{"compound": "La2PtZn3Ge4", "space_group": "P-4m2", "method": "ML-DFT (r2SCAN)", "shear modulus of elasticity [GPa]": 35.7}
{"compound": "SiO2/HfO2 (amorphous, oxide dipole layer with V/Tb = 75/25)", "method": "ML-DFT (r2SCAN)", "remark": "a learned potential made the glass; this method failed a lab check; the HfO2 is largely crystalline", "threshold-voltage change (ΔV_TH) [V]": -0.222}
{"compound": "glassy Ni67Nb16Al10Ta7", "method": "ML-DFT (r2SCAN)", "remark": "a learned potential made the glass", "per-atom formation energy [eV atom⁻¹]": -0.19}
{"compound": "ZnO-In2O3-SnO2 glass (molar ratio 53.5:16.3:30.2)", "method": "ML-DFT (r2SCAN)", "remark": "a learned potential made the glass", "zero-frequency dielectric constant": 15.0}
{"compound": "Ba2CaAs2 (1 0 0) surface", "space_group": "P21/c", "method": "ML-r2SCAN+rVV10", "E_surf [J/m2]": 0.64}
{"compound": "Sr2YGa4Cu6Pd11 (0 0 1) surface", "space_group": "I-4m2", "method": "ML-DFT (r2SCAN)", "E_surf [J/m2]": 1.14}
{"compound": "Pd2AuF8", "space_group": "C2/m", "method": "ML-DFT (r2SCAN)", "predicted band gap [eV]": 0.12}
{"compound": "InF3(01-12) (R-3c)/SiS2(100) (Ibam) heterostructure", "method": "ML-r2SCAN+rVV10 with HSE06 band edges", "valence band offset ΔE_v (positive if lower in SiS2) [eV]": -4.05}
{"compound": "Ni3Si contact to BeTe(001)", "method": "ML-DFT (r2SCAN)", "interfacial energy per unit area (γ_int) [J/m2]": 1.52}
{"compound": "C6H11N3O6 (0 1 -1) surface", "space_group": "P-1", "method": "ML-DFT (r2SCAN)", "E_surf [J/m2]": 0.16}
{"compound": "Zn59Se37Ga4 glass", "method": "ML-DFT (r2SCAN)", "remark": "a learned potential made the glass", "zero-frequency dielectric constant": 14.5}
{"compound": "Lu2MgB4O10", "space_group": "P21/c", "method": "ML-DFT (r2SCAN)", "predicted band gap [eV]": 6.30}